ZrNbSiCl2O5 [P-1, no. 2] (at 300 K) was studied in ML-r²SCAN+rVV10, where its heat-capacity-weighted phonon–phonon linewidth in per cent of frequency equals 1.9.